| compound | symmetry | functional | shear modulus [GPa] |
|---|---|---|---|
| Hg1 O3 Ti1 | C2/c | ML-r²SCAN | 29 |